Wherever a method is named below, the value is a machine-learned estimate of what it would give, not a calculation or measurement. Some random noise has been added.

The ML-estimated HSE06 data give the neutral complex binding energy for a pair of adjacent defects in tetragonal SrTiO3 comprising one Br atom in place of a host O atom and the Pd_i defect as 0.1 eV.
For reference, the ML-estimated HSE06 binding energy (neutral pair relative to its separate neutral parts, positive if bound) for the Cr_i defect paired with one Hf atom in an interstitial position at nearest-neighbour distance in zinc-blende GaP is about 1.04 eV.
For the bulk-to-interface segregation energy of Zn at a site normally held by Si at the amorphous Hf2La2O7/Si(001) interface (remark: an idealized interface; a learned potential made the glass), ML-estimated r2SCAN yields 0.02 eV.
The ML-estimated r2SCAN bulk-to-interface segregation energy for substitutional B on the Ge site where Gd3Si5 meets Ge(110) (remark: an idealized interface) is -1.9 eV.
As for the nearest-neighbour pair of As substituting for O and one Ti atom in place of a host Al atom in α-Al2O3, the neutral binding energy (referenced to the two isolated neutral defects, positive if pairing is favoured) with ML-estimated HSE06 comes out at 5.0 eV.
For the W_i defect immediately neighbouring the Ru_Si substitutional defect in Si (Fd-3m) (remark: all defects neutral), the ML-estimated HSE06 defect-defect binding energy is 1.4 eV.
Note on substitutional P on the Si site at the boundary between Si(001) and a film of amorphous Al0.6Nd0.4O1.5 (remark: an idealized interface; a learned potential made the glass): segregation energy per dopant atom with ML-estimated r2SCAN is -0.34 eV.
ML-estimated HSE06 neutral-pair binding energy for an interstitial S atom and O substituting for C in adjacent positions in the SiC (P63mc) lattice: 4.5 eV.
We report the ML-estimated HSE06 pair dissociation energy (energy needed to split the neutral pair into isolated neutral defects) for substitutional Sb on the Ge site immediately neighbouring Pd substituting for Ge in Ge (Fd-3m) as 1.3 eV.
